Surrogate-model predictions

## monoclinic HfO2, Ca substituting for Hf and Ca at a site normally held by Hf on neighbouring sites
ML-HSE06 results
reaction energy gain for Ca_Hf(-1) + Ca_Hf(0) → Ca_Hf–Ca_Hf(-1): 1.07 eV

## beta-SiC, complex of Al substituting for Si and H replacing a C atom
ML-predicted HSE06 results
defect-pair binding energy for Al_Si(0) + H_C(+1) → Al_Si–H_C(+1): 0.89 eV

## α-GaN, Ge on Ga's site next to Zn on Ga's site
ML-predicted HSE06 results
complex binding energy for total charge 0: 0.52 eV

## α-Al2O3 [R-3c], substitutional S on the O site paired with substitutional Fe on the Al site at nearest-neighbour distance
ML-HSE06 results
binding energy of the pair in charge state -1: 0.54 eV

## wurtzite AlN, Mn on Al's site next to S on N's site
ML-HSE06 results
binding energy (positive if they attract) (Mn_Al(-1) + S_N(0) → Mn_Al–S_N(-1)): 0.92 eV

## zinc-blende GaAs, As on Ga's site next to Be on Ga's site
estimated HSE06 results
Fermi-level-dependent binding energy at the conduction band's bottom: 0.07 eV